Machine-learning estimates, not calculations

With surrogate r2SCAN+rVV10, we obtain for Pm-3m rubidium auride (110) on top of Pbcm thallium fluoride (001) a work of separation per unit area of 0.55 J/m². Calculations on Sr(001) on Sr-ended SrVO3(001) (cubic perovskite structure) with surrogate r2SCAN+rVV10 (remark: this method has passed no lab check, and failed one on pairs that react) yield an interface separation energy of 0.88 J/m². With surrogate r2SCAN+rVV10, we obtain for the diniobium carbide (01−11)–magnesium(0001) interface (remark: this method has passed no lab check, and failed one on pairs that react) an interface separation energy of 2.51 J/m². With surrogate r2SCAN+rVV10, we obtain for C2/c gadolinium niobate (110) on top of Fm-3m potassium bromide (100) a work of separation per unit area of 0.6 J/m². Calculations on R3m BaTiO3(11-20) on P-43m Cu3TaS4(110) with surrogate r2SCAN+rVV10 yield a work of separation per unit area of 1.04 J/m². With surrogate r2SCAN+rVV10, we obtain for Pnma chrome carbide (001) on top of Fm-3m PtSn2(111) a work of separation per unit area of 2.29 J/m². Calculations on the yttrium oxyfluoride (0001)–nickel(111) interface with surrogate r2SCAN+rVV10 (remark: this method failed a lab check: a work of adhesion's change between two substrates) yield an interface separation energy of 0.59 J/m². With surrogate r2SCAN+rVV10, we obtain for Ni(001) on MoB2(10−14) (rhombohedral MoB2 structure) (remark: this method has passed no lab check, and failed one on pairs that react) an interface separation energy of 4.34 J/m². With surrogate r2SCAN+rVV10, we obtain for Pm-3m rubidium auride (100) on top of P-3m1 lanthanum oxyselenide (01-11) a work of separation per unit area of 0.56 J/m². Calculations on P63mc CdS(0001)A on Pnma SrCaGe(001) with surrogate r2SCAN+rVV10 yield a work of separation per unit area of 1.41 J/m². With surrogate r2SCAN+rVV10, we obtain for P-62m tantalum nitride (10-11) on top of I-4 Ti3Ge(110) a work of separation per unit area of 3.64 J/m². With surrogate r2SCAN+rVV10, we obtain for P63/mmc cobalt(0001) on top of Pnma BaCu2Se2(001) (remark: this method failed a lab check: work of separation) a work of separation per unit area of 2.15 J/m². Calculations on Ibam Ti6Ge5(011) on top of Pm-3m scandium trialuminide (110) with surrogate r2SCAN+rVV10 yield a work of separation per unit area of 2.72 J/m². Calculations on Pnma dicalcium silicate (010) on top of R-3m RbSmSe2(10-14) with surrogate r2SCAN+rVV10 yield a work of separation per unit area of 0.92 J/m². With surrogate r2SCAN+rVV10, we obtain for Pm-3m CoGa(110) on top of I4/mcm ditantalum boride (001) a work of separation per unit area of 4.11 J/m². Calculations on Im-3m tantalum(100) on top of F-43m gallium phosphide (110) with surrogate r2SCAN+rVV10 (remark: this method failed a lab check: work of separation) yield a work of separation per unit area of 3.29 J/m². With surrogate r2SCAN+rVV10, we obtain for P6222 TaGe2(10-11) on I4/mmm Pt2Si(101) a work of separation per unit area of 2.55 J/m². Calculations on P63/mmc Ta3AlC2(0001) on top of Fm-3m aluminum(100) with surrogate r2SCAN+rVV10 yield a work of separation per unit area of 4.1 J/m². With surrogate r2SCAN+rVV10, we obtain for Fm-3m platinum(100) on top of P4/mmm potassium tetrachloropalladate(II) (111) (remark: this method failed a lab check: work of separation) a work of separation per unit area of 0.93 J/m². Calculations on Fm-3m lanthanum monosulfide (100) on top of P63mc lead iodide (0001) with surrogate r2SCAN+rVV10 (remark: this method failed a lab check: work of separation) yield a work of separation per unit area of 0.51 J/m². With surrogate r2SCAN+rVV10, we obtain for Pm-3m HoMg(100) on Pca21 ZrO2(100) (remark: this method failed a lab check: work of separation) a work of separation per unit area of 2.85 J/m². With surrogate r2SCAN+rVV10, we obtain for F-43m indium arsenide (110) on top of F-43m beryllium sulfide (110) a work of separation per unit area of 0.22 J/m². With surrogate r2SCAN+rVV10, we obtain for P63/mmc hafnium(0001) on top of Fm-3m aluminum(100) a work of separation per unit area of 3.69 J/m². Calculations on Fm-3m scandium monoselenide (100) on top of P4/nmm indium bismuthide (001) with surrogate r2SCAN+rVV10 yield a work of separation per unit area of 0.52 J/m². Calculations on Fm-3m platinum(100) on top of Fm-3m cobalt disilicide (111) with surrogate r2SCAN+rVV10 yield a work of separation per unit area of 4.53 J/m². Calculations on P63/mmc dysprosium(0001) on top of Fm-3m PtIn2(110) with surrogate r2SCAN+rVV10 yield a work of separation per unit area of 2.65 J/m². Calculations on P42/mnm germanium dioxide (110) on top of Fm-3m strontium fluoride (110) with surrogate r2SCAN+rVV10 yield a work of separation per unit area of 0.66 J/m². With surrogate r2SCAN+rVV10, we obtain for Pnma Nb2C(011) on Pnma LaYO3(110) (remark: this method failed a lab check: work of separation) a work of separation per unit area of 2.05 J/m². With surrogate r2SCAN+rVV10, we obtain for P63/mmc ScTe(10-10) on R-3m RbLuSe2(0001) (remark: this method failed a lab check: work of separation) a work of separation per unit area of 0.18 J/m². With surrogate r2SCAN+rVV10, we obtain for Pm-3m LaZn(110) on top of Ia-3 lutetium oxide (110) (remark: this method failed a lab check: work of separation) a work of separation per unit area of 2.14 J/m². With surrogate r2SCAN+rVV10, we obtain for the barium oxide (110)–iridium(111) interface (remark: this method failed a lab check: a work of adhesion's change between two substrates) an interface separation energy of 1.21 J/m². With surrogate r2SCAN+rVV10, we obtain for the Pd-terminated PdCoO2(0001)–silver(001) interface (remark: this method has passed no lab check, and failed one on pairs that react) an interface separation energy of 3.16 J/m².